1. film of Sb (0001) on Sr-terminated SrVO3 (001): ML-r²SCAN+rVV10 (remark: this method failed a lab check) work of separation 0.6 J/m²
2. film of NiAl (110) on LiNbO3 (11−20): ML-r²SCAN+rVV10 (remark: this method failed a lab check) work of separation 1.1 J/m²
3. CuAu(101) on Ti-ended Ti3AlC2(0001) (312 MAX structure): ML-r²SCAN+rVV10 (remark: this method failed a lab check) work of separation 4.2 J/m²
4. Rh(001) on In2O3(110) (bixbyite structure): ML-r²SCAN+rVV10 (remark: this method failed a lab check) work of separation 2.1 J/m²
5. film of CoAl (110) on MoN-terminated MoN (11−20): ML-r²SCAN+rVV10 (remark: this method failed a lab check) work of separation 3.5 J/m²
6. film of CuPd (110) on α-cristobalite-type SiO2 (001): ML-r²SCAN+rVV10 (remark: this method failed a lab check) work of separation 1.7 J/m²
7. film of Os (0001) on Sr-terminated SrHfO3 (010): ML-r²SCAN+rVV10 (remark: this method failed a lab check) work of separation 1.0 J/m²
8. film of Tl (0001) on MgSiN2 (010): ML-r²SCAN+rVV10 (remark: this method failed a lab check) work of separation 0.7 J/m²
9. film of Li (110) on ZrN (110): ML-r²SCAN+rVV10 (remark: this method failed a lab check) work of separation 2.5 J/m²
10. film of Ni (001) on WO3 (010): ML-r²SCAN+rVV10 (remark: this method failed a lab check) work of separation 1.1 J/m²
11. film of CuZn (110) on Ta2O5 (111): ML-r²SCAN+rVV10 (remark: this method failed a lab check) work of separation 0.7 J/m²
12. film of Tl (0001) on Al-terminated Ti2AlN (0001): ML-r²SCAN+rVV10 (remark: this method failed a lab check) work of separation 1.3 J/m²
13. film of Os (0001) on Li2O (111): ML-r²SCAN+rVV10 (remark: this method failed a lab check) work of separation 0.7 J/m²
14. film of Ca (111) on SnO2 (101): ML-r²SCAN+rVV10 (remark: this method failed a lab check) work of separation 3.7 J/m²
15. Tl(0001) on WO3(001) (monoclinic tungsten trioxide structure): ML-r²SCAN+rVV10 (remark: this method failed a lab check) work of separation 0.7 J/m²
16. Cu(001) on CaCO3(10−14) (calcite structure): ML-r²SCAN+rVV10 (remark: this method failed a lab check) work of separation 0.6 J/m²
17. film of RuAl (110) on LiTaO3 (11−20): ML-r²SCAN+rVV10 (remark: this method failed a lab check) work of separation 1.6 J/m²
18. film of Sb (0001) on Sr-terminated SrHfO3 (010): ML-r²SCAN+rVV10 (remark: this method failed a lab check) work of separation 0.4 J/m²
19. Cd(0001) on Si2N2O(010) (sinoite structure): ML-r²SCAN+rVV10 (remark: this method failed a lab check) work of separation 1.0 J/m²
20. Os(0001) on SnO2(100) (rutile structure): ML-r²SCAN+rVV10 (remark: this method failed a lab check) work of separation 2.2 J/m²
21. film of Pd (001) on BaO-terminated BaSnO3 (001): ML-r²SCAN+rVV10 (remark: this method failed a lab check) work of separation 1.0 J/m²
22. film of Cu (001) on Hf-terminated SrHfO3 (101): ML-r²SCAN+rVV10 (remark: this method failed a lab check) work of separation 1.4 J/m²
23. film of Pt (111) on Ti-terminated CaTiO3 (010): ML-r²SCAN+rVV10 (remark: this method failed a lab check) work of separation 1.3 J/m²
24. film of Li (110) on Si-terminated W5Si3 (110): ML-r²SCAN+rVV10 (remark: this method failed a lab check) work of separation 2.2 J/m²
25. film of CuPd (110) on MgB-terminated MgB2 (10−14): ML-r²SCAN+rVV10 (remark: this method failed a lab check) work of separation 3.1 J/m²
26. film of Pb (001) on Hf-terminated HfB2 (0001): ML-r²SCAN+rVV10 (remark: this method failed a lab check) work of separation 2.5 J/m²
27. film of Pt (111) on B2O3 (01−11): ML-r²SCAN+rVV10 (remark: this method failed a lab check) work of separation 0.4 J/m²
28. film of CuPd (110) on MgF2 (100): ML-r²SCAN+rVV10 (remark: this method failed a lab check) work of separation 0.4 J/m²
29. film of CuPd (110) on MgO (110): ML-r²SCAN+rVV10 (remark: this method failed a lab check) work of separation 1.9 J/m²
30. film of Mg (0001) on MoSi-terminated Mo3Si (001): ML-r²SCAN+rVV10 (remark: this method failed a lab check) work of separation 2.3 J/m²
31. K(110) on PdCoO2(01−12) (delafossite structure): ML-r²SCAN+rVV10 (remark: this method failed a lab check) work of separation 1.5 J/m²
32. film of CuZn (110) on MgAl2O4 (001): ML-r²SCAN+rVV10 (remark: this method failed a lab check) work of separation 0.6 J/m²